Approximate values from a learned model for materials that may not exist

ML-HSE06+SOC run on GaAs/GaAs0.8125Sb0.1875 on GaP0.9375Sb0.0625(110) (remark: this method failed a lab check) finished: VBO (GaAs − GaAs₀.₈₁₂₅Sb₀.₁₈₇₅) = -0.33 eV
ML-HSE06+SOC run on In₀.₆₈₇₅Al₀.₃₁₂₅P/In₀.₆₂₅Ga₀.₃₇₅As heterostructure grown on In₀.₉₃₇₅Ga₀.₀₆₂₅As(001) (remark: this method failed a lab check) finished: VBO (In₀.₆₈₇₅Al₀.₃₁₂₅P − In₀.₆₂₅Ga₀.₃₇₅As) = -0.38 eV